Surrogate-model predictions

compound, method, remark, work of separation W_sep [J/m2]
Pm-3m PrMg(100) on I4mm BaSrTi2O6(100) [perovskite (110)], surrogate r2SCAN+rVV10, this method failed a lab check: work of separation, 2
HoTe(100) [Fm-3m] grown on GaN(100) [F-43m], surrogate r2SCAN+rVV10, this method failed a lab check: work of separation, 2.7